Machine-learning estimates, not calculations

estimated r2SCAN+rVV10 gives ZnPtF6 (01-12) deposited on AgGaTe2 (110) a work of separation of 0.4 J/m2.
estimated r2SCAN+rVV10 predicts that Bi(0001) on NiGe(111) (MnP structure) (remark: this method has passed no lab check, and failed one on pairs that react) has a work of separation of 0.9 J/m2.
estimated r2SCAN+rVV10 gives Mo2N (100) deposited on Ti (10-11) a work of separation of 4.6 J/m2.
estimated r2SCAN+rVV10 gives RuSi (100) deposited on AgGaTe2 (101) a work of separation of 1.4 J/m2.
estimated r2SCAN+rVV10 gives Fddd SrN6(011) on F-43m NbFeSb(110) a work of separation of 1.1 J/m2.
estimated r2SCAN+rVV10 gives Er2O2Se (0001) deposited on HfS2 (0001) a work of separation of 0.5 J/m2.
estimated r2SCAN+rVV10 predicts that Pm-3m NbRh3(111) on Fm-3m Co2MnSi(110) has a work of separation of 4.5 J/m2.
estimated r2SCAN+rVV10 gives Pm-3m HfIr3(111) on R-3m Bi2Te2Se(0001) (remark: this method failed a lab check: work of separation) a work of separation of 1.6 J/m2.
estimated r2SCAN+rVV10 predicts that YbHg (100) deposited on AlN (11-20) (remark: this method failed a lab check: work of separation) has a work of separation of 2.1 J/m2.
estimated r2SCAN+rVV10 gives Ccce AuSn4(110) on Fm-3m TiC(100) a work of separation of 1.5 J/m2.
estimated r2SCAN+rVV10 predicts that P63/mmc Ru(0001) on P4/nmm PbBrF(001) (remark: this method failed a lab check: work of separation) has a work of separation of 0.6 J/m2.
estimated r2SCAN+rVV10 predicts that TaSi2 (0001) with an Al (111) overlayer (remark: this method has passed no lab check, and failed one on pairs that react) has a work of separation of 2.9 J/m2.